At the ML-BEEF-vdW, on RPBE's structures level, VZn$_{2}$ (0 0 1) [Cmcm] shows an O adsorption energy (BEEF-vdW) of -0.96 eV.
At the ML-r²SCAN level, CsNaAl$_{2}$Si$_{2}$ [P4mm] shows a plasma energy of 1.80 eV.